Compound	Space group	Functional	Estimated band gap [eV]
NiSeS	No. 74	ML-r2SCAN	0.00